Surrogate-model predictions

* titanium aluminide (101) on top of bismuth oxychloride (001): ML-r²SCAN+rVV10 (remark: this method failed a lab check: a work of adhesion's change between two substrates) work of separation 0.6 J/m²
* I41/amd Sn(100) on R-3m Bi4Te3(10-14): ML-r²SCAN+rVV10 (remark: this method failed a lab check: work of separation) work of separation 0.7 J/m²
* molybdenum phosphide (101̄0) [P6̄m2] grown on rubidium calcium fluoride (100) [Pm3̄m]: ML-r²SCAN+rVV10 (remark: this method failed a lab check: work of separation) work of separation 0.4 J/m²
* PtIn₂(110) [Fm3̄m] grown on titanium diantimonide (101) [I4/mcm]: ML-r²SCAN+rVV10 work of separation 1.7 J/m²
* Fm-3m InTe(110) on Pm-3m TmAu(111): ML-r²SCAN+rVV10 work of separation 2 J/m²
* tungsten carbide (101̄0) [P6̄m2] grown on barium magnesium tungstate (100) [Fm3̄m]: ML-r²SCAN+rVV10 (remark: this method failed a lab check: work of separation) work of separation 1.3 J/m²
* P6/mmm YSi2(10-11) on Cmc21 ZrGeTe4(010): ML-r²SCAN+rVV10 (remark: this method failed a lab check: work of separation) work of separation 0.5 J/m²
* P63/mmc Pt2B(0001) on R-3m BaTiF6(10-10): ML-r²SCAN+rVV10 (remark: this method failed a lab check: work of separation) work of separation 0.4 J/m²
* chromium aluminum carbide (0001) [P6₃/mmc] grown on distrontium silicide (001) [Pnma]: ML-r²SCAN+rVV10 (remark: this method failed a lab check: work of separation) work of separation 2.3 J/m²
* bismuth trifluoride (101) [Pnma] grown on magnesium antimonide (101̄1) [P3̄m1]: ML-r²SCAN+rVV10 work of separation 1 J/m²
* tantalum diboride (101̄2) [P6/mmm] grown on titanium nitride (100) [Fm3̄m]: ML-r²SCAN+rVV10 work of separation 3.2 J/m²
* potassium(110) on top of dimolybdenum carbide (111): ML-r²SCAN+rVV10 (remark: this method has passed no lab check, and failed one on pairs that react) work of separation 1 J/m²
* MgAu(111) [Pm3̄m] grown on RuAl₂(001) [Fddd]: ML-r²SCAN+rVV10 (remark: this method failed a lab check: work of separation) work of separation 2.4 J/m²
* niobium nitride (101̄0) [P6̄m2] grown on titanium disilicide (111) [Fddd]: ML-r²SCAN+rVV10 work of separation 1.7 J/m²
* Cmcm TiSi2(010) on Im-3m Na(100): ML-r²SCAN+rVV10 work of separation 1.3 J/m²
* Nb₄O₅(101) [P4₂/nmc] grown on niobium carbide (100) [Fm3̄m]: ML-r²SCAN+rVV10 work of separation 1.8 J/m²
* tantalum dioxide (100) [P4₂/mnm] grown on zirconium nitride (100) [Fm3̄m]: ML-r²SCAN+rVV10 work of separation 1.4 J/m²
* barium bismuthate (101̄) [C2/m] grown on titanium trisulfide (001) [P2₁/m]: ML-r²SCAN+rVV10 work of separation 0.6 J/m²
* LaPt₂(110) [Fd3̄m] grown on rubidium calcium fluoride (110) [Pm3̄m]: ML-r²SCAN+rVV10 (remark: this method failed a lab check: work of separation) work of separation 1 J/m²
* Pm-3n V3Si(100) on Pm-3m Sr3BiN(100): ML-r²SCAN+rVV10 (remark: this method failed a lab check: work of separation) work of separation 2.1 J/m²
* platinum digermanide (110) [Pnnm] grown on actinium(100) [Fm3̄m]: ML-r²SCAN+rVV10 work of separation 2.6 J/m²
* diiridium phosphide (111) [Fm3̄m] grown on gallium selenide (0001) [P6₃/mmc]: ML-r²SCAN+rVV10 (remark: this method failed a lab check: work of separation) work of separation 1.1 J/m²
* AlGaN₂(010) [Pmc2₁] [wurtzite (10-10)] grown on Cs₂PtC₂(112̄0) [P3̄m1]: ML-r²SCAN+rVV10 work of separation 0.8 J/m²
* Pnma CaSnO3(001) on Fm-3m NaCl(110): ML-r²SCAN+rVV10 work of separation 0.9 J/m²